# Learned estimates of DFT results for known or invented materials

We ran ML-r2SCAN on La8Si5Sb (space group C2/m) and found that its density of states at the Fermi level is 0.616 per eV per atom.

When V2MoSi (space group P4/mmm, tetragonal) is calculated with ML-r2SCAN, the density of states at the Fermi level is 0.562 per eV per atom.

When SrIrSi2 (space group Cmcm, orthorhombic) is calculated with ML-r2SCAN, the density of states at the Fermi level is 0.405 per eV per atom.

When HfSc4Fe5 (space group P4/mmm) is calculated with ML-r2SCAN, the density of states at the Fermi level is 1.02 per eV per atom.

We ran ML-r²SCAN+rVV10 on Mn2MoO6 (space group I422, tetragonal) and found that its density of states at the Fermi level is 0.087 per eV per atom.

We ran ML-r2SCAN on Mn2Fe2NiIrNb2 (space group P-4m2) and found that its density of states at the Fermi level is 0.599 per eV per atom.

We ran ML-r²SCAN+rVV10 on BiCoP (space group C2/m, monoclinic) and found that its density of states at the Fermi level is 0.261 per eV per atom.

When Hf5NbZn3Ag (space group P4/mmm, tetragonal) is calculated with ML-r2SCAN, the density of states at the Fermi level is 0.705 per eV per atom.

We ran ML-r2SCAN on CaIr2P (space group I41/amd, tetragonal) and found that its density of states at the Fermi level is 0.259 per eV per atom.

We ran ML-r2SCAN on Cu6GaGe (space group Pmm2, orthorhombic) and found that its density of states at the Fermi level is 0.281 per eV per atom.

We ran ML-r2SCAN on LaTaNbAl2 (space group Pbca) and found that its density of states at the Fermi level is 0.75 per eV per atom.

We ran ML-r²SCAN+rVV10 on Ir3In2F6 (space group C2/m) and found that its density of states at the Fermi level is 0.216 per eV per atom.

When CaMn5As3 (space group P21/m, monoclinic) is calculated with ML-r2SCAN, the density of states at the Fermi level is 0.385 per eV per atom.

We ran ML-r2SCAN on Yb5Si (space group Cmmm) and found that its density of states at the Fermi level is 0.92 per eV per atom.

We ran ML-r2SCAN on MgCa8As2 (space group Cm, monoclinic) and found that its density of states at the Fermi level is 0.533 per eV per atom.

We ran ML-r2SCAN on Bi6SP2 (space group P-62m, hexagonal) and found that its density of states at the Fermi level is 0.246 per eV per atom.

When NbCoSe5 (space group Cmcm, orthorhombic) is calculated with ML-r²SCAN+rVV10, the density of states at the Fermi level is 0.367 per eV per atom.

When VTe (space group P-6m2, hexagonal) is calculated with ML-r2SCAN, the density of states at the Fermi level is 0.515 per eV per atom.

We ran ML-r2SCAN on HoAu2Sn (space group Im-3m) and found that its density of states at the Fermi level is 0.345 per eV per atom.

We ran ML-r2SCAN on La2Ga3Si2BPd3Ru3 (space group P-62m, hexagonal) and found that its density of states at the Fermi level is 0.388 per eV per atom.

When Ta3ZnSi (space group Cmmm) is calculated with ML-r2SCAN, the density of states at the Fermi level is 0.399 per eV per atom.

When Zr2Tl3Pb3Se9 (space group R-3m, rhombohedral) is calculated with ML-r2SCAN, the density of states at the Fermi level is 0.255 per eV per atom.

We ran ML-r2SCAN on Ta3Ga7 (space group Amm2) and found that its density of states at the Fermi level is 0.322 per eV per atom.

When La2Rh7 (space group R-3m, rhombohedral) is calculated with ML-r2SCAN, the density of states at the Fermi level is 0.98 per eV per atom.